GaO(OH) (Pmn21) by ML-r²SCAN → largest longitudinal d 7.8 pC/N
Ti₄CrIn₂Ga₂F₂₁ (C2) by ML-r2SCAN+U and HSE06 → largest longitudinal d 8.1 pC/N
barium triselenide (P4̄2₁m) by ML-r2SCAN+rVV10 and r2SCAN → largest longitudinal d 3.5 pC/N
BaCaMgSbAs (Cmc21) by ML-r2SCAN+rVV10 and r2SCAN → largest longitudinal d 9.9 pC/N
GeV₂S₅ (P4̄m2) by ML-r2SCAN+rVV10 and r2SCAN → largest longitudinal d 1.3 pC/N
Ag2MgSnSe2S2 (C2) by ML-r2SCAN+rVV10 and r2SCAN → largest longitudinal d 9.4 pC/N
BP₃O₉ (Cc) by ML-r²SCAN → largest longitudinal d 2.9 pC/N
Cd₂GeSiAs₄ (I4̄) by ML-r²SCAN → largest longitudinal d 1.1 pC/N
ScNaCrF₆ (C2) by ML-r2SCAN+U and HSE06 → largest longitudinal d 3.1 pC/N
CsDySiS₄ (P2₁2₁2₁) by ML-r2SCAN+rVV10 and r2SCAN → largest longitudinal d 0.4 pC/N
NaBaIrH₆ (F4̄3m) by ML-r²SCAN → largest longitudinal d 20.3 pC/N
Na₅La₄Si₄O₁₆F (I4̄) by ML-r²SCAN → largest longitudinal d 2.1 pC/N
Mg5Se4S (P3m1) by ML-r2SCAN+rVV10 and r2SCAN → largest longitudinal d 11.9 pC/N
BaCaZnAs2 (Cmc21) by ML-r2SCAN+rVV10 and r2SCAN → largest longitudinal d 23.7 pC/N
HgMg2SeS2 (Cmc21) by ML-r2SCAN+rVV10 and r2SCAN → largest longitudinal d 9.6 pC/N
Ra3GeO5 (P-43m) by ML-r²SCAN → largest longitudinal d 15.9 pC/N
MoCd₇As₁₆ (I222) by ML-r²SCAN → largest longitudinal d 3.5 pC/N
RbZnBe₃F₉ (P6̄c2) by ML-r²SCAN → largest longitudinal d 1.1 pC/N
Sm2Cr3O12 (Pba2) by ML-r²SCAN → largest longitudinal d 2.4 pC/N
MoAs₂O₇ (P2₁) by ML-r2SCAN+U and HSE06 → largest longitudinal d 8.0 pC/N
ScTiTaO6 (P42nm) by ML-r²SCAN → largest longitudinal d 1.6 pC/N
Tb2Be2GeO7 (P-421m) by ML-r²SCAN → largest longitudinal d 1.4 pC/N
KBPO₄F (Cc) by ML-r²SCAN → largest longitudinal d 3.1 pC/N
Ba₂Sn₃O₈ (P6₃mc) by ML-r²SCAN → largest longitudinal d 5.6 pC/N